Every entry in this file is a machine-learned estimate of what the listed functional would return, not a calculated or measured result. Some random noise has been added.

This section concerns Ti on Ge's site next to interstitial Mn in diamond-cubic Ge (Fd-3m), whose binding energy (positive if they attract) (between neutral defects) in ML-predicted HSE06 is 2.89 eV.
For an overlayer of Ta(110) on TiAl-terminated Ti₃AlN(001) with 4.5e14 atoms/cm² of N at the buried interface (remark: this method has passed no lab check, and failed one on pairs that react), the ML-predicted r2SCAN+rVV10 relaxed interfacial work of separation is 3.4 J m-2.
For the Zr–Bi complex ($\mathrm{Zr_{Si}}$–$\mathrm{Bi_{Si}}$) in elemental silicon-I, ML-predicted HSE06 gives the complex binding energy (neutral defects, positive if bound) as 1.32 eV.
For an interface between WGe₂ (MoSi2 type) and Si(110) containing the Mg_Si substitutional defect (remark: an idealized interface), ML-predicted r²SCAN gives the best-site segregation energy as -2.2 eV.
For the relaxed interfacial work of separation of the Au(111)/OsO₂(110) stack with F at a coverage of 2/3 ML between the layers (remark: this method has passed no lab check, and failed one on pairs that react), ML-predicted r2SCAN+rVV10 yields 1.5 J m-2.
With exchange and correlation described by ML-predicted HSE06, the binding energy (positive if they attract) (between neutral defects) for interstitial sulfur adjacent to interstitial niobium in Ge is 1.16 eV.
Note on the niobium-indium pair (Nb_Si–In_Ge) in zincblende Si₀.₅Ge₀.₅ (F4̄3m, an ordered alloy): binding energy (isolated defects minus complex) for neutral pair from neutral constituents with ML-predicted HSE06 is about 1.13 eV.
Turning to an extra B atom between lattice sites held at a vacancy whose nearest neighbours include four P in Ge (remark: all defects neutral), the ML-predicted HSE06 interstitial-to-cluster binding energy amounts to 2.8 eV.
